# Approximate values from a learned model for known or invented materials (not simulated directly)

According to ML-r²SCAN, the α-Ga<sub>2</sub>O<sub>3</sub> (0001)/Nb<sub>3</sub>Au<sub>2</sub> interface has a γ<sub>int</sub> of -0.78 J/m^2.
According to ML-r²SCAN, the Si (111)/Er<sub>2</sub>Pt interface has a γ<sub>int</sub> of -0.01 J/m^2.